Surrogate-model predictions

4H-silicon carbide in P6$_{3}$mc, B–Bi defect pair (B$_{\mathrm{Si}}$–Bi$_{\mathrm{Si}}$) by ML-HSE06 hybrid DFT → binding energy (positive if they attract) (between neutral defects) 3.06 eV
wurtzite aluminum nitride, Y–C defect pair (Y$_{\mathrm{Al}}$–C$_{\mathrm{i}}$) by ML-HSE06 hybrid DFT → binding energy (positive if they attract) (between neutral defects) 0.54 eV
zircon-type hafnium silicate in I4$_{1}$/amd, O-vacancy-assisted migration of O-site Se, charge state +2 by estimated r2SCAN meta-GGA → migration barrier 3.16 eV
monoclinic hafnium oxide in P2$_{1}$/c, Zr–Na defect pair (Zr$_{\mathrm{Hf}}$–Na$_{\mathrm{i}}$) by ML-predicted HSE06 hybrid DFT → binding energy (positive if they attract) (Zr_Hf(0) + Na_i(-1) → Zr_Hf–Na_i(-1)) 0.39 eV
hexagonal boron nitride, Nb–Se defect pair (Nb$_{\mathrm{B}}$–Se$_{\mathrm{N}}$) by ML-estimated HSE06 hybrid DFT → binding energy (positive if they attract) (Nb_B(+2) + Se_N(+1) → Nb_B–Se_N(+3)) -1.25 eV
Ga2O3 in C2/m, As migration by the vacancy mechanism, β-phase, on O's site, paired with a vacancy of O, charge -1 by ML-predicted r2SCAN meta-GGA → migration barrier 3.74 eV
zinc-blende ZnS in F-43m, As on S's site next to B on Zn's site by ML-estimated HSE06 hybrid DFT (remark: shallow levels aren't counted) → transition level above valence band (+2/+1) 0.21 eV
molybdenite (molybdenum disulfide) in P6$_{3}$/mmc, Sn–Zn defect pair (Sn$_{\mathrm{Mo}}$–Zn$_{\mathrm{Mo}}$) by estimated HSE06 hybrid DFT (remark: shallow levels aren't counted) → transition level above valence band (0/-1) 0.07 eV
cubic Y2O3 in Ia-3, Mg on Y's site next to O on Y's site by ML-estimated HSE06 hybrid DFT → binding energy (positive if they attract) (Mg_Y(-1) + O_Y(+1) → Mg_Y–O_Y(0)) 0.79 eV
zinc-blende GaSb in F-43m, P on Sb's site next to interstitial Cr by surrogate HSE06 hybrid DFT (remark: shallow levels aren't counted) → transition level above valence band (+1/0) 0.39 eV
monoclinic zirconia, C–Te defect pair (C$_{\mathrm{O}}$–Te$_{\mathrm{O}}$) by ML-HSE06 hybrid DFT (remark: shallow levels aren't counted) → transition level above valence band (0/-2) 3.68 eV
zinc-blende GaAs in F-43m, Li on Ga's site next to a vacancy of As by ML-HSE06 hybrid DFT → binding energy (positive if they attract) (Fermi level at the conduction band's bottom) 0.26 eV
alpha-quartz silica, Ag–Cu defect pair (Ag$_{\mathrm{Si}}$–Cu$_{\mathrm{Si}}$) by surrogate HSE06 hybrid DFT (remark: shallow levels aren't counted) → transition level above valence band (-2/-4) 4.38 eV